Estimated by a model fitted to DFT

HfO2 [Pca21], complex of Ca in place of one Hf atom and Mg substituting for Hf by surrogate HSE06 (remark: shallow levels aren't counted) -> transition level above valence band (0/-2) 1.33 eV
4H-SiC, complex of an Al atom occupying a C site and a Zn_Si substitution by ML-HSE06 (remark: shallow levels aren't counted) -> (0/-1) level measured from the valence band maximum 1.4 eV
beta-Ga2O3 [C2/m], substitutional Ca on the Ga sublattice paired with Mo at a Ga site by estimated HSE06 (remark: shallow levels aren't counted) -> transition level above valence band (+2/+1) 1.76 eV